Surrogate-model predictions

zinc-blende ZnS, C on S's site next to C on S's site | surrogate HSE06 (remark: shallow levels aren't counted) | location of ε(+1/0) above the valence band edge 0.6 eV
wurtzite AlN, Hf on Al's site next to interstitial K | ML-HSE06 | defect-pair binding energy for Hf_Al(0) + K_i(-1) → Hf_Al–K_i(-1) 1.51 eV
zinc-blende GaAs (F-43m), nearest-neighbour configuration of the Ge-on-Ga substitution and a single Ti atom replacing Ga | ML-HSE06 | binding energy of the complex formed via Ge_Ga(+1) + Ti_Ga(+1) → Ge_Ga–Ti_Ga(+2) -0.29 eV
4H-SiC, Au_C-Mg_Si pair | surrogate HSE06 | binding energy with the Fermi level at the valence band's top 2.11 eV
α-Al2O3, Be_Al substitution next to nitrogen at an oxygen site | estimated HSE06 | binding energy (positive if they attract) (between neutral defects) 1.26 eV
zinc-blende GaSb, 1NN complex of the Cl_i defect with the Al_Ga substitutional defect | estimated HSE06 | binding energy for E_F pinned at the valence band's top 0.23 eV
β-Si3N4, complex of Si substituting for N and a Fe atom at an interstitial site | ML-HSE06 (remark: shallow levels aren't counted) | location of ε(-1/-2) above the valence band edge 5.54 eV
monoclinic HfO2 (P21/c), extra, interstitial Co atom beside an As atom occupying a Hf site | ML-predicted HSE06 (remark: shallow levels aren't counted) | transition level below conduction band (0/-1) 1.5 eV
wurtzite BeO, S_O-Cu_i complex | estimated HSE06 (remark: shallow levels aren't counted) | +2/+1 charge-state transition energy above the VBM 2.93 eV
zircon-type HfSiO4, Fe on Hf's site next to Zn on Si's site | surrogate HSE06 | binding energy (attraction positive) for Fe_Hf(+1) + Zn_Si(0) → Fe_Hf–Zn_Si(+1) 0.69 eV
fluorite CaF2, silicon atom occupying a calcium site next to a copper atom at an interstitial site | ML-estimated HSE06 | binding energy (positive if they attract) (Si_Ca(0) + Cu_i(-1) → Si_Ca–Cu_i(-1)) 2.47 eV
wurtzite GaN (P63mc), Y occupying one Ga site and the C_Ga substitutional defect side by side | ML-predicted HSE06 | binding energy (positive if they attract) (C_Ga(+1) + Y_Ga(0) + e⁻ → C_Ga–Y_Ga(0)) 0.75 eV
rhombohedral LaAlO3, Nb replacing a La atom next to interstitial Ni | ML-HSE06 | Fermi-level-dependent binding energy at mid-gap 0.27 eV
Nb (Im-3m), Nb-site Ba with an adjacent Nb vacancy, bcc | ML-estimated r2SCAN | energy barrier for diffusion (excluding formation) 1.45 eV
diamond, Fe_i interstitial beside a silicon atom occupying a carbon site | surrogate HSE06 (remark: shallow levels aren't counted) | ε(+2/+1) above the valence band maximum 0.88 eV
HfZrO4 (Pc), F on O's site next to S on O's site, an ordered alloy | estimated HSE06 (remark: shallow levels aren't counted) | position of the +1/-1 level above the VBM 5.17 eV
diamond cubic Si (Fd-3m), nearest-neighbor pair of an extra, interstitial Cl atom and Au on the Si site | ML-HSE06 (remark: shallow levels aren't counted) | ε(+1/0) referenced to the valence band edge 0.28 eV
germanium, F_Ge-H_i complex | ML-estimated HSE06 (remark: shallow levels aren't counted) | ε(+2/0) referenced to the valence band edge 0.3 eV
monoclinic Ga2O3, C occupying one Ga site directly beside one Sn atom in place of a host Ga atom | surrogate HSE06 | stabilization energy of the pair in C_Ga(+2) + Sn_Ga(+1) → C_Ga–Sn_Ga(+3) -0.52 eV
α-quartz SiO2, Sn_Si-K_i complex | ML-estimated HSE06 (remark: shallow levels aren't counted) | ε(+1/-1) above the valence band maximum 4.98 eV
zinc-blende AlAs, interstitial Au atoms carrying total charge -1 | ML-estimated HSE06 | migration enthalpy 0.75 eV
ZrSiO4 (I41/amd), interstitial antimony diffusion, zircon-type, charge +1 | surrogate r2SCAN | activation energy for migration 0.49 eV
Si2N2O (Cmc21), Ga_O-Sn_Si pair | surrogate HSE06 | defect-pair binding energy for Ga_O(0) + Sn_Si(0) → Ga_O–Sn_Si(0) 1.08 eV
rutile SnO2, Ca_Sn-P_O complex | surrogate HSE06 (remark: shallow levels aren't counted) | ε(+1/-1) above the valence band maximum 2.6 eV